Machine-learning estimates, not calculations

Within estimated HSE06, the La_Ga substitutional defect and the P-on-N substitution on neighbouring sites in alpha-GaN (remark: shallow levels aren't counted) is found to have an energy of the +2/+1 transition below the conduction band bottom of 2.77 eV.
The Al vacancy in the first coordination shell of one Sn atom in place of a host Al atom in α-Al2O3 was studied in ML-predicted HSE06 (remark: shallow levels aren't counted), where its charge transition level (+1/0) below the conduction band minimum equals 6.99 eV.
C in place of one Se atom beside a C atom occupying a Se site in zinc-blende ZnSe was studied in ML-HSE06 (remark: shallow levels aren't counted), where its CBM-referenced depth of ε(0/-2) equals 1.14 eV.
One Li atom in an interstitial position paired with a single Li atom replacing Hf at nearest-neighbour distance in monoclinic HfO2 [P21/c] was studied in ML-predicted HSE06 (remark: shallow levels aren't counted), where its CBM-referenced depth of ε(+1/0) equals 4.93 eV.
B replacing a C atom next to substitutional Pd on the Si sublattice in 3C-SiC was studied in estimated HSE06 (remark: shallow levels aren't counted), where its depth of the +1/0 level below the CBM equals 1.61 eV.